Estimated by a model fitted to DFT

When a Si_O-Ta_Hf pair in m-HfO2 is calculated with ML-HSE06, the binding energy (positive if they attract) (Si_O(+2) + Ta_Hf(+1) → Si_O–Ta_Hf(+3)) is 0.14 eV.

When Sr on W's site next to Ta on W's site in 2H-WS2 in P63/mmc is calculated with ML-predicted HSE06, the binding energy (positive if they attract) (Fermi level at the conduction band's bottom) is -1.03 eV.

When Ti on Ga's site next to interstitial Ga in β-Ga2O3 in C2/m is calculated with estimated HSE06, the binding energy (positive if they attract) (Fermi level at the host's own trapped hole's level) is -0.92 eV.

We ran estimated HSE06 on Si on C's site next to Zn on C's site in 4H-SiC in P63mc and found that its binding energy (positive if they attract) (Si_C(0) + Zn_C(+1) → Si_C–Zn_C(+1)) is 0.95 eV.

We ran ML-HSE06 on an As_O-Ga_Si pair in α-quartz SiO2 in P3_221, no. 154 (remark: shallow levels aren't counted) and found that its transition level above valence band (0/-1) is 4.19 eV.

When a Mn_Al-V_O pair in α-Al2O3 in R-3c, no. 167 is calculated with estimated HSE06 (remark: shallow levels aren't counted), the transition level above valence band (0/-1) is 4.78 eV.

We ran estimated r2SCAN on Ta diffusing interstitially in monoclinic ZrO2 in P2_1/c, no. 14 (q = +4) and found that its migration barrier is 2.3 eV.

We ran surrogate HSE06 on P on Al's site next to interstitial H in wurtzite AlN in P63mc and found that its binding energy (positive if they attract) (between neutral defects) is 2.83 eV.

When a Fe_i-Ni_i pair in rutile TiO2 is calculated with estimated HSE06, the binding energy (positive if they attract) (Fe_i(+1) + Ni_i(0) → Fe_i–Ni_i(+1)) is 0.23 eV.

We ran surrogate HSE06 on a Nb_Ge-V_Si pair in zincblende SiGe (ordered alloy structure) and found that its binding energy (positive if they attract) (Fermi level at mid-gap) is 1.68 eV.

When Na on Ga's site next to interstitial Cr in InGaZnO4 in P2/m (an ordered alloy) is calculated with ML-predicted HSE06, the binding energy (positive if they attract) (Na_Ga(-1) + Cr_i(+3) → Na_Ga–Cr_i(+2)) is 2.73 eV.

We ran ML-HSE06 on Y on Ga's site next to interstitial K in wurtzite GaN in P63mc and found that its binding energy (positive if they attract) (Y_Ga(0) + K_i(+1) → Y_Ga–K_i(+1)) is 0.11 eV.

We ran ML-HSE06 on a Ta_In-V_P pair in zincblende InP and found that its binding energy (positive if they attract) (Ta_In(+2) + v_P(-1) → Ta_In–v_P(+1)) is 1.11 eV.

We ran ML-estimated HSE06 on Al on Hf's site next to Ta on Zr's site in HfZrO4 in Pc (an ordered alloy) (remark: shallow levels aren't counted) and found that its transition level below conduction band (0/-1) is 0.62 eV.

When an As_Si-Ta_Si pair in diamond cubic Si in Fd-3m, no. 227 is calculated with ML-predicted HSE06, the binding energy (positive if they attract) (between neutral defects) is 0.61 eV.